DyAl3 [Cmcm]; ML-r2SCAN meta-GGA; average interband dielectric loss factor ε″ over the 800–2500 nm band: 36
LaNi2Al5 [Immm]; ML-r2SCAN meta-GGA; ε2^inter(5 eV): 9